Neural-network predictions for materials that may not exist (not simulated directly).

zinc cobalt chromium oxide (ZnCoCr4O8) in Ima2 by ML-r2SCAN+U and HSE06 => largest longitudinal piezoelectric voltage constant 6 mV m/N
strontium iridium arsenide (SrIrAs2) in Cmcm by ML-r2SCAN meta-GGA => second-order elastic constant C13 73 GPa